Estimated by a model fitted to DFT

| crystal | symmetry | case | method | result |
|---|---|---|---|---|
| beta-Si3N4 | - | Ti on Si's site next to interstitial K | ML-HSE06 | binding energy of the complex formed via Ti_Si(-1) + K_i(+1) → Ti_Si–K_i(0) 1.01 eV |
| monoclinic HfO2 | P21/c | one Se atom in place of a host O atom next to Ti at a site normally held by Hf | ML-HSE06 | binding energy (positive if they attract) (between neutral defects) 0.75 eV |
| theta-Al2O3 | C2/m | nearest-neighbor pair of a Li_i interstitial and a Ga_O substitution | ML-predicted HSE06 | pair binding energy at total charge +2 -0.08 eV |
| 2H-WSe2 | P63/mmc | one In atom in place of a host W atom and the B_W substitutional defect on neighbouring sites | ML-estimated HSE06 | binding energy for B_W(0) + In_W(0) → B_W–In_W(0) 0.8 eV |
| β-Ga2O3 | - | B on Ga's site next to I on O's site | ML-estimated HSE06 | association energy for B_Ga(0) + I_O(+1) → B_Ga–I_O(+1) 1.07 eV |
| silicon | - | O_i defect with Pd substituting for Si as its nearest neighbour | ML-estimated HSE06 | fixed-charge binding energy (q = +1) 0.36 eV |
| bulk hexagonal BN | - | nearest-neighbor pair of tin substituting for boron and carbon in place of one boron atom | estimated HSE06 | energy gain upon C_B(-1) + Sn_B(-1) → C_B–Sn_B(-2) 0.88 eV |
| 4H-silicon carbide | #186 | complex of manganese on the carbon site and an interstitial vanadium atom | ML-estimated DFT-HSE06 | pair binding energy for neutral pair from neutral constituents (positive = bound) 2.26 eV |